Neural-network predictions for materials that may not exist:

BaAg2 in Imma, (011) surface; ML-r2SCAN; WF: 2.3 eV
Pb(001) on YPO4(100) (zircon structure); ML-r²SCAN+rVV10 with HSE06 band edges; electron Schottky barrier: 3.3 eV
LaInO₃/SrHfO₃ on SrTiO₃(001); an ML model of a dielectric-dependent hybrid with spin–orbit coupling (remark: this method failed a lab check); barrier height for holes going from LaInO₃ to SrHfO₃: 0.8 eV
germanium monoselenide in No. 14; ML-r²SCAN+rVV10; shear modulus G: 17 GPa